Machine-learning estimates, not calculations

We ran ML-estimated r2SCAN+rVV10 on a body-centered tetragonal indium(001)/orthorhombic AlInN2(110) [wurtzite (10-10)] junction (remark: this method failed a lab check: work of separation) and found that its work of separation is 1.41 J/m².
We ran ML-estimated r2SCAN+rVV10 on a hexagonal LaCu2(0001)/cubic zirconia(111) junction (remark: this method failed a lab check: work of separation) and found that its work of separation is 1.14 J/m².
We ran ML-estimated r2SCAN+rVV10 on a hexagonal chromium aluminum carbide (0001)/β-MoTe2(001) junction and found that its work of separation is 2.02 J/m².
When P63/mmc Be(10-11) on I4/mcm Mo2B(211) is calculated with ML-estimated r2SCAN+rVV10, the work of separation is 4.42 J/m².